{"compound": "TiTaAuN", "space_group": "C2/m", "method": "ML-DFT-r2SCAN", "resistivity ρ at 300 K [micro-ohm cm]": 30.9}
{"compound": "I41/amd YPO4(100) on P42/mnm NiF2(100)", "method": "ML-r2SCAN+rVV10 with HSE06 band edges", "valence band step from NiF2 to YPO4 [eV]": -0.14}
{"compound": "AlN/Cd0.0625Zn0.9375O on In0.25Ga0.75N(0001)", "method": "ML-HSE06 with spin–orbit coupling", "remark": "this method failed a lab check", "conduction band step from AlN to Cd0.0625Zn0.9375O [eV]": -1.58}
{"compound": "HgN3SbSr", "space_group": "Cc", "method": "ML-DFT-HSE06", "remark": "without LO-TO splitting", "highest optical phonon frequency at Γ [cm⁻¹]": 901}
{"compound": "glassy Zn–Ge–S (18 at.% Zn, 43 at.% Ge and 39 at.% S)", "method": "ML-r2SCAN+rVV10", "remark": "a learned potential made the glass", "formation energy per atom (E_form) [eV/atom]": -0.25}
{"compound": "film of RhTe on Si(111)", "method": "ML-r2SCAN with HSE06 band edges", "remark": "this method failed a lab check", "n-type barrier height [eV]": 0.52}
{"compound": "F3HgK", "space_group": "Pm-3m", "system": "F vacancy diffusion, ion charge: -1, path: the easiest", "method": "ML-r2SCAN on a learned potential's paths", "migration barrier [eV]": 0.12}
{"compound": "Bi(0001) on W2C(101) (ζ-Fe2N structure)", "method": "ML-r2SCAN+rVV10", "remark": "this method failed a lab check", "work of separation (WoS) [J/m²]": 1.67}
{"compound": "C16H11N3O2", "space_group": "P-1", "method": "ML-DFT-HSE06", "estimated electronic band gap [eV]": 3.01}
{"compound": "Ni3RuSb3", "space_group": "P63/mmc", "method": "ML-DFT-PBEsol", "resistivity ρ at 300 K [micro-ohm cm]": 27.8}
{"compound": "Rb2Tl2PdGa2Te9", "space_group": "Fmmm", "system": "temperature: 300", "method": "ML-r2SCAN+rVV10", "mean κ_lat at 300 K with no phonon–isotope scattering (r2SCAN phonon BTE) [W/(m K)]": 0.310}
{"compound": "amorphous Al68V32 oxide", "method": "ML-r2SCAN+rVV10", "remark": "a learned potential made the glass", "Young modulus [GPa]": 128}
{"compound": "tin monosulfide (SnS)", "space_group": "Pnma", "system": "Al atom occupying a Sn lattice site (AlSn), optimal growth conditions for forming the defect", "method": "ML-r2SCAN+rVV10 with HSE06 band edges", "remark": "further charges may be stable", "defect formation energy at mid-gap [eV]": 1.54}
{"compound": "amorphous Ti67Ga33 oxide", "method": "ML-r2SCAN+rVV10", "remark": "a learned potential made the glass", "formation energy per atom (E_form) [eV/atom]": -2.92}
{"compound": "Ti3Nb6Rh", "space_group": "P21/m", "method": "ML-DFT-r2SCAN", "E_form [eV/atom]": -0.12}
{"compound": "glassy TaSiGaOx (Ta:Si:Ga = 73:15:12)", "method": "ML-DFT-r2SCAN", "remark": "a learned potential made the glass", "total dielectric constant (electronic + ionic)": 13.9}
{"compound": "cubic KBr(100) grown on cubic Ta(110)", "method": "ML-r2SCAN+rVV10", "remark": "this method failed a lab check", "work of interfacial separation [J/m²]": 0.64}
{"compound": "AlCuSe4Sn(100) slab", "space_group": "Imma", "method": "ML-r2SCAN+rVV10", "surface formation energy [J/m²]": 0.54}
{"compound": "glassy TaSiAlOx (Ta:Si:Al = 36:36:28)", "method": "an ML model of a learned potential", "density ρ [g/cc]": 4.16}
{"compound": "hexagonal NbGe2(0001)/tetragonal HgCdTe2(100) [zincblende (110)]", "method": "ML-r2SCAN+rVV10 with HSE06 band edges", "remark": "this method failed a lab check", "n-type barrier height [eV]": -0.28}
{"compound": "ScW on amorphous ZrO2", "method": "ML-DFT-r2SCAN", "remark": "a learned potential made the glass; this method failed a lab check", "WF_eff [eV]": 3.59}
{"compound": "barium molybdate (BaMoO4)", "space_group": "I41/a", "system": "(112) face, from the bulk band edges", "method": "ML-DFT-HSE06", "valence band maximum below the vacuum level [eV]": 8.21}
{"compound": "Fr16GaIn7Se20", "space_group": "C222", "method": "ML-r2SCAN+rVV10", "estimated electronic band gap [eV]": 1.93}
{"compound": "LuNi2(0001) slab", "space_group": "P6/mmm", "method": "ML-DFT-r2SCAN", "electron work function [eV]": 3.28}
{"compound": "Al0.5Ga0.5As/In0.0625Al0.9375P heterostructure, pseudomorphic on InP(001)", "method": "ML-HSE06 with spin–orbit coupling", "remark": "this method failed a lab check", "valence band step from In0.0625Al0.9375P to Al0.5Ga0.5As [eV]": 0.49}
{"compound": "glassy MgAlSiOx (Mg:Al:Si = 61:30:9)", "method": "an ML model of a learned potential", "density ρ [g/cc]": 2.86}
{"compound": "Ir(001) on LiF(001) (rock salt structure)", "method": "ML-r2SCAN+rVV10 with HSE06 band edges", "n-type barrier height [eV]": 6.67}
{"compound": "AcO4V", "space_group": "I41/a", "method": "ML-DFT-r2SCAN", "remark": "without LO-TO splitting", "highest optical phonon frequency at Γ [cm⁻¹]": 852}
{"compound": "tetragonal AgGaS2(101) grown on hexagonal PtSn(10-11)", "method": "ML-r2SCAN+rVV10", "remark": "this method failed a lab check", "work of interfacial separation [J/m²]": 1.45}
{"compound": "CuSiSn2Sb2Te2", "space_group": "P-1", "method": "ML-r2SCAN and r2SCAN+rVV10", "ε_s": 21.7}
{"compound": "AlPd2Sc", "space_group": "I-42m", "method": "ML-DFT-r2SCAN", "resistivity ρ at 300 K [micro-ohm cm]": 21.8}
{"compound": "interface between Ir(001) and B-type pentoxide-type Nb2O5(110)", "method": "ML-r2SCAN+rVV10", "remark": "this method failed a lab check", "work of separation (WoS) [J/m²]": 1.41}